Estimates for ideal, clean interfaces

{"formula": "trigonal ditantalum nitride (10-10) on orthorhombic Y3Ge5(011)", "xc": "ML-r2SCAN+rVV10", "work of separation [J/m²]": 2.98}